Estimated by a model fitted to DFT

Formula	Functional	Remark	Interfacial work of separation [J/m^2]
monoclinic HfO2(111)/tetragonal BiOI(001) interface	ML-predicted r2SCAN+rVV10	-	0.26
cubic LaTe(100)/cubic FeNi3(100) interface	ML-predicted r2SCAN+rVV10	-	2.15
hexagonal NbN(10-10)/hexagonal Na3Sb(10-10) interface	ML-predicted r2SCAN+rVV10	this method failed a lab check: work of separation	0.71
rhombohedral Sb(01-15)/hexagonal BN(0001) interface	ML-predicted r2SCAN+rVV10	this method failed a lab check: work of separation	0.24
Pnma SrZrO3(001) on P-43m Cu3NbSe4(110)	ML-predicted r2SCAN+rVV10	-	0.93
cubic Fe(110)/tetragonal TaTe4(100) interface	ML-predicted r2SCAN+rVV10	-	1.45
cubic Al(110)/GaSe(0001) [P63/mmc] interface	ML-predicted r2SCAN+rVV10	this method failed a lab check: work of separation	0.29
tetragonal SrHBr(001)/tetragonal NdOCl(001) interface	ML-predicted r2SCAN+rVV10	-	0.56
tetragonal NbP(001)/tetragonal Na4OI2(001) interface	ML-predicted r2SCAN+rVV10	this method failed a lab check: work of separation	0.77
rhombohedral Ni3C(11-23)/cubic ErMg(100) interface	ML-predicted r2SCAN+rVV10	-	4
Cd(0001) bonded to PbF2(110)	ML-predicted r2SCAN+rVV10	this method failed a lab check: a work of adhesion's change between two substrates	0.36
P63/mmc TiSe(10-10) on Pm-3n V3Sn(100)	ML-predicted r2SCAN+rVV10	-	2.06
orthorhombic SiSe2(010)/rhombohedral CuAlO2(01-12) interface	ML-predicted r2SCAN+rVV10	-	0.41
cubic SrF2(111)/cubic BAs(111)B interface	ML-predicted r2SCAN+rVV10	-	0.33
cubic CoSi2(110)/cubic LuRh2(111) interface	ML-predicted r2SCAN+rVV10	-	4.26
tetragonal MoO2(101)/orthorhombic Ga(001) interface	ML-predicted r2SCAN+rVV10	-	1.33